Sn₆Gd₃La₁₈Ca₂F₅ (Cmmm) by ML-r2SCAN+rVV10 → plasma frequency 1.96 eV
AlAuSc (P-62m) by ML-r²SCAN → plasma frequency 3.61 eV
AlYSi₂ (P-3m1) by ML-r²SCAN → plasma frequency 4.00 eV
Zn₂Pt₅Pd₄ (C2/m) by ML-r²SCAN → plasma frequency 3.56 eV
Rh₁₀Al₃ZrC₆ (P-6m2) by ML-r²SCAN → plasma frequency 3.02 eV
Am2MgCoS2O2 (Pm) by ML-r²SCAN → plasma frequency 0.45 eV
Zn₈AuPt₃ (I4/mmm) by ML-r²SCAN → plasma frequency 7.14 eV
Hf4GeSb7 (Pm) by ML-r²SCAN → plasma frequency 2.60 eV